{"formula": "ScAgAs2", "sg": "Pnma", "case": "neutral Sc vacancy, Sc-rich", "xc": "ML-r²SCAN", "formation energy [eV]": 4.55}
{"formula": "junction between AlGaAs (37.5% Al) and Ge grown on In0.875Al0.125As(001)", "xc": "ML-HSE06 + SOC", "remark": "this method failed a lab check", "electron barrier from the first layer into the second [eV]": -0.38}
{"formula": "Ir (111)/1L-h-BN junction", "xc": "ML-r2SCAN+rVV10", "unrelaxed work of separation [J/m²]": 0.44}
{"formula": "film of Ag (001) on LiNbO3 (11−20) (lithium niobate type)", "xc": "ML-r2SCAN+rVV10", "remark": "this method failed a lab check", "work of separation [J/m²]": 0.65}
{"formula": "tetragonal Ag3Tl3Gd2Se6", "sg": "P4/mnc", "xc": "ML-r2SCAN and HSE06", "static dielectric constant": 26.3}
{"formula": "amorphous SiO2/HfO2 with an oxide layer of 50% Ga and 50% Ho", "xc": "ML-r²SCAN", "remark": "a learned potential made the glass; this method failed a lab check; the HfO2 is largely crystalline", "threshold shift [V]": -0.146}
{"formula": "Cu2AlBS4", "sg": "I-4", "case": "interstitial Rh, in the growth that favours it most", "xc": "ML-r2SCAN with HSE06 band edges", "remark": "further charges may be stable", "formation energy with Fermi level in mid gap [eV]": 2.93}
{"formula": "cubic perovskite PaKO3", "case": "(110) surface", "xc": "ML-r²SCAN", "surface energy [J/m2]": 1.07}
{"formula": "cubic Rh3PdCo5Se9", "sg": "F-43m", "xc": "ML-r²SCAN", "mean linear thermal expansion at 300 K [ppm/K]": 8.7}
{"formula": "RuO2 (110)/1L-HfSe2 junction", "xc": "ML-r2SCAN+rVV10", "unrelaxed work of separation [J/m²]": 0.32}
{"formula": "Sc2Pt4GaSi", "sg": "Amm2", "xc": "ML-r²SCAN", "shear modulus [GPa]": 67}
{"formula": "monoclinic Rh3Ru3GaYF2", "sg": "Pm", "xc": "ML-r²SCAN", "plasma frequency [eV]": 3.42}
{"formula": "Sb4Ge3", "sg": "C2/m", "xc": "ML-r²SCAN", "estimated band gap [eV]": 0.00}
{"formula": "KZn2(BO3)Cl2", "sg": "R32", "case": "Li on Zn's site", "xc": "ML-r2SCAN with HSE06 band edges", "remark": "further charges may be stable", "transition level above valence band (0/-1) [eV]": 1.77}
{"formula": "amorphous Ge27Se62Te11", "xc": "an ML model of a learned potential", "density [g/cm³]": 4.12}
{"formula": "tetragonal NbScNaKO5", "sg": "P4/nmm", "xc": "ML-r²SCAN", "electron effective mass [m_e]": 0.92}